ML estimates for real and hypothetical materials:

Crystal	Space group	Case	Method	Remark	Result
Pb3GeO5	No. 4	F on the O site (FO)	ML-r2SCAN with HSE06 band edges	further charges may be stable	acceptor ionization energy (0/−) 2.90 eV
copper (Cu)	-	S at infinite dilution	ML-r2SCAN	-	heat of solution ΔH_sol from the pure element 0.70 eV
LiTaTlSnO6	No. 2	-	ML-r2SCANh	-	clamped-ion dielectric permittivity ε(∞) 4.74
trigonal Ta2C(0001)/orthorhombic GeAsSe(001)	-	-	ML-r2SCAN+rVV10	this method failed a lab check	ideal work of separation 2.61 J m-2
YZn2AuO4	No. 2	-	ML-r2SCAN	-	effective hole mass 1.30 m_0
R-3m RbNdS2(10-11) on Pnnm OsAs2(001)	-	-	ML-r2SCAN+rVV10 with HSE06 band edges	4f levels left out	valence-band edge of RbNdS2 above that of OsAs2 -1.46 eV
Ca2CdSe3	Cc	-	ML-r2SCAN+rVV10	-	average electron effective mass 0.31 m_0
single-layer MoSSe (Se side down) contacted by Ir(100)	-	-	ML-r2SCAN+rVV10 with HSE06 band edges	this method failed a lab check	n-SBH 1.01 eV
Ba24TiSi7O40	No. 119	Ba_Si + Si_Ba antisite pair, charge: 0	ML-r2SCAN	-	site-exchange energy for two neighboring atoms 5.33 eV
La3Ti2GeSe7	No. 8	neutral Se vacancy (VSe), Se-rich regime	ML-r2SCAN+rVV10	-	E_form 3.58 eV
Y2BeO4	No. 62	interstitial K atom (K_i)	an ML model of the study of a defect (r2SCAN, against HSE06's band edges, with one trapped carrier's self-interaction removed)	further charges may be stable	defect formation energy (DFE) with E_F at the center of the band gap, under defect-favoring growth conditions 2.09 eV
KBePO4	Pna21	C on O's site	ML-HSE06	further charges may be stable	acceptor ionization energy (0/−) 4.48 eV
cubic NbN(100)/cubic Cu3TaSe4(110) interface	-	-	ML-r2SCAN+rVV10 with HSE06 band edges	this method failed a lab check	n-SBH 0.79 eV
amorphous Hf0.6Ti0.4O2 on monolayer WSe2	-	-	ML-r2SCAN with hybrid band edges	a learned potential made the glass; this method failed a lab check	conduction band offset (CBO, Hf0.6Ti0.4O2 minus WSe2) 0.52 eV
neodymium aluminate (NdAlO3)	No. 167	Be on the Al site (BeAl)	an ML model of the study of a defect (r2SCAN, against HSE06's band edges, with one trapped carrier's self-interaction removed)	further charges may be stable	defect formation energy (DFE) with E_F at the center of the band gap, under defect-favoring growth conditions 0.65 eV
CeMn2Ga2	I4/mmm	-	ML-HSE06	-	predicted band gap 0.00 eV
Al3Sc(111)–MgAl2O4(001) (spinel type) interface	-	-	ML-r2SCAN+rVV10 with HSE06 band edges	-	n-SBH 2.79 eV
crystalline ZrAlN2/amorphous Al2O3 interface, with 2 O/nm² at the interface	-	-	ML-r2SCAN	a learned potential made the glass	unrelaxed interfacial separation energy per unit area 3.31 J m-2
Sn3Ge3Se11Cl(1 0 -2)	No. 11	-	ML-r2SCAN+rVV10	-	work function φ 5.56 eV
AgCu3Al4Te8(0 0 1)	No. 1	-	ML-r2SCAN	-	ionisation energy 5.14 eV
NaLi5Ca7Cd14H28Cl20	No. 14	-	ML-DD-RSH-CAM with spin-orbit coupling	-	predicted band gap 4.88 eV
MgCl2·3H2O	No. 2	-	ML-r2SCAN+rVV10	-	effective hole mass 5.6 m_0
Hg0.5Cd0.5Te–CdS0.6875Se0.125Te0.1875 heterointerface grown on CdS0.0625Te0.9375(001)	-	-	ML-HSE06 with spin–orbit coupling	this method failed a lab check	valence-band edge of Hg0.5Cd0.5Te above that of CdS0.6875Se0.125Te0.1875 0.60 eV
K5NaPb3I12	No. 1	-	ML-HSEsol	-	predicted band gap 3.33 eV